Rough figures, taken from calculations and perturbed at random

* monoclinic hafnium oxide in P2₁/c, nearest-neighbor V_{Hf}–Hᵢ pair: approximate HSE06 (remark: the host may rearrange around v_Hf–H_i(+1); the host may rearrange around v_Hf(0)) complex binding energy for (V_{Hf}-Hᵢ)⁺¹ from V_{Hf}⁰ + Hᵢ⁺¹ (positive = bound) 0.29 eV
* sapphire (alumina), nearest-neighbor Ge_{Al}–La_{Al} pair: approximate HSE06 (remark: some electrons of Ge_Al–La_Al(-3) may be the host's own) (−3/−1) defect level below the bottom of the conduction band 0.68 eV
* diamond cubic silicon in Fd3̄m, nearest-neighbor C_{Si}–Cᵢ pair: approximate HSE06 complex binding energy for Fermi energy at mid-gap (positive = bound) 1.51 eV
* 4H-silicon carbide in P6₃mc, nearest-neighbor Ga_{Si}–Sc_{Si} pair: approximate HSE06 (−2/−1) defect level below the bottom of the conduction band 1.86 eV
* HZO (HfZrO₄) in Pc, nearest-neighbor Mg_{Hf}–Ti_{Hf} pair, an ordered alloy: approximate HSE06 (remark: the host may rearrange around Mg_Hf–Ti_Hf(+1)) (0/+1) defect level above the top of the valence band 0.45 eV